Machine-learning estimates, not calculations

We ran ML-estimated r2SCAN+rVV10 on Sc(0001) in contact with Na2O(110) (remark: this method failed a lab check: a work of adhesion's change between two substrates) and found that its work of separation is 2.11 J m-2.

We ran ML-estimated r2SCAN+rVV10 on a film of SrSn2As2(0001) (R-3m) on Hf3Te2(001) (I4/mmm) and found that its work of separation is 0.37 J m-2.

We ran ML-estimated r2SCAN+rVV10 on a film of Ti3Al(0001) (P63/mmc) on Nb2GaC(0001) (P63/mmc) and found that its work of separation is 4.75 J m-2.

We ran ML-estimated r2SCAN+rVV10 on a film of YPd3(100) (Pm-3m) on NbAs(001) (I41md) and found that its work of separation is 4.01 J m-2.

When a film of Ag(110) (Fm-3m) on Pt(111) (Fm-3m) is calculated with ML-estimated r2SCAN+rVV10, the work of separation is 2.82 J m-2.

We ran ML-estimated r2SCAN+rVV10 on P6/mmm YB2(11-20) on P42/mnm SnO2(110) (remark: this method failed a lab check: work of separation) and found that its work of separation is 2.09 J m-2.

We ran ML-estimated r2SCAN+rVV10 on a film of FeSn(20-21) (P6/mmm) on HoTl(100) (Pm-3m) and found that its work of separation is 2.61 J m-2.

When a film of Ir3Ge7(110) (Im-3m) on Ba2SnO4(001) (I4/mmm) is calculated with ML-estimated r2SCAN+rVV10 (remark: this method failed a lab check: work of separation), the work of separation is 0.96 J m-2.

We ran ML-estimated r2SCAN+rVV10 on a film of Pm(0001) (P63/mmc) on Ge(110) (Fd-3m) (remark: this method failed a lab check: work of separation) and found that its work of separation is 2.64 J m-2.

When a film of Ir2P(100) (Fm-3m) on ZnAl2Se4(100) (I-4) is calculated with ML-estimated r2SCAN+rVV10 (remark: this method failed a lab check: work of separation), the work of separation is 1.71 J m-2.

When P21/m Ir4Si5(001) on Pn-3m Cu2O(111) is calculated with ML-estimated r2SCAN+rVV10 (remark: this method failed a lab check: work of separation), the work of separation is 2.63 J m-2.

We ran ML-estimated r2SCAN+rVV10 on a film of Gd2BiO2(001) (I4/mmm) on TiIr3(110) (Pm-3m) and found that its work of separation is 3.39 J m-2.

When Fm-3m ScSe(100) on Pnnm RuAs2(101) is calculated with ML-estimated r2SCAN+rVV10 (remark: this method failed a lab check: work of separation), the work of separation is 1.98 J m-2.

When a film of MgS(100) (Fm-3m) on SrZrO3(010) (Pnma) is calculated with ML-estimated r2SCAN+rVV10, the work of separation is 0.83 J m-2.

We ran ML-estimated r2SCAN+rVV10 on Zn(0001) in contact with Zr-terminated Zr2SnC(0001) (remark: this method has passed no lab check, and failed one on pairs that react) and found that its work of separation is 3.04 J m-2.

We ran ML-estimated r2SCAN+rVV10 on C2/m AlNbO4(001) on P63mc InN(11-20) and found that its work of separation is 0.97 J m-2.